Estimates for ideal, clean interfaces

- Pnma BaCO3(101) on Fd-3m Si(100): ML-r2SCAN+rVV10 work of separation W_sep 0.8 J/m^2
- Sc(0001) bonded to YF₃(010) (β-YF3 structure): ML-r2SCAN+rVV10 (remark: this method failed a lab check: a work of adhesion's change between two substrates) work of separation W_sep 1 J/m^2
- cubic RuGe(100)/cubic BaTe(100) stack: ML-r2SCAN+rVV10 work of separation W_sep 1.4 J/m^2
- A15 Cr₃Si(100)/cubic RbCl(110) stack: ML-r2SCAN+rVV10 (remark: this method failed a lab check: work of separation) work of separation W_sep 0.8 J/m^2
- Al(001) on B-ended VB2(0001) (aluminium diboride structure): ML-r2SCAN+rVV10 (remark: this method has passed no lab check, and failed one on pairs that react) work of separation W_sep 3 J/m^2
- antifluorite Ir₂P(111)/orthorhombic Ca₂SiO₄(100) stack: ML-r2SCAN+rVV10 (remark: this method failed a lab check: work of separation) work of separation W_sep 0.8 J/m^2
- hexagonal Zr(0001)/tetragonal BaTiO₃(110) stack: ML-r2SCAN+rVV10 (remark: this method failed a lab check: work of separation) work of separation W_sep 2.6 J/m^2
- rhombohedral RbLuO₂(101̄4)/rhombohedral TlErS₂(0001) stack: ML-r2SCAN+rVV10 work of separation W_sep 0.4 J/m^2
- rhombohedral CdCl₂(0001)/calcium ferrite-type SrIn₂O₄(100) stack: ML-r2SCAN+rVV10 work of separation W_sep 0.3 J/m^2
- hexagonal Re(101̄1)/orthorhombic Ca₂SiO₄(100) stack: ML-r2SCAN+rVV10 (remark: this method failed a lab check: work of separation) work of separation W_sep 1.2 J/m^2
- P63/mmc Tc(0001) on R-3m RbLuSe2(10-14): ML-r2SCAN+rVV10 (remark: this method failed a lab check: work of separation) work of separation W_sep 1.2 J/m^2
- orthorhombic GdAlO₃(001)/ferroelectric orthorhombic HfO₂(110) stack: ML-r2SCAN+rVV10 work of separation W_sep 2.6 J/m^2
- hexagonal TaS₂(0001)/tetragonal WSi₂(110) stack: ML-r2SCAN+rVV10 work of separation W_sep 1.3 J/m^2
- Al(001) bonded to ReB₂(112̄0) (rhenium diboride structure): ML-r2SCAN+rVV10 (remark: this method has passed no lab check, and failed one on pairs that react) work of separation W_sep 3.8 J/m^2
- hexagonal SrAg₅(0001)/monoclinic Ta₂O₅(100) stack: ML-r2SCAN+rVV10 (remark: this method failed a lab check: work of separation) work of separation W_sep 1.2 J/m^2
- Pb(001) bonded to YTaO₄(1̄11) (M′-fergusonite structure): ML-r2SCAN+rVV10 (remark: this method failed a lab check: a work of adhesion's change between two substrates) work of separation W_sep 0.4 J/m^2